formula; space group; case; theory; remark; result
PbInS2(10-17); R-3m, #166; -; ML-r2SCAN+rVV10; -; γ_surf 0.34 J/m^2
GaAs/InAs heterojunction on GaAs(001); -; -; ML-HSE06+SOC; this method failed a lab check; conduction-band edge of the second layer above that of the first layer -0.59 eV
amorphous (Al2O3)0.282(Ga2O3)0.244(ZnO)0.473; -; -; ML-r2SCAN+rVV10; a learned potential made the glass; Young's modulus E 112 GPa
amorphous (SiO2)0.407(MgO)0.395(Al2O3)0.198; -; -; ML-DFT-HSE06; a learned potential made the glass; estimated electronic gap counting tail states 5.29 eV
Yb2PrAlIn2Pt3; Cm; Yb and Pt on each other's sites, charge: 0; ML-DFT-r2SCAN; -; site-exchange energy for two neighboring atoms 2.17 eV
Al2AmBr8; P2/c, #13; -; ML-r2SCAN+rVV10; without LO-TO splitting; highest-frequency Γ mode without LO–TO splitting 431 cm⁻¹
crystalline Nb3VC4 gate electrode on a-ZrO2; -; -; ML-DFT-r2SCAN; "a learned potential made the glass; this method failed a lab check"; effective metal work function 4.10 eV
monolayer HfSe2 on Os(10-10); -; -; ML-r2SCAN+rVV10 with HSE06 band edges; this method failed a lab check; Schottky barrier Φ_n 0.35 eV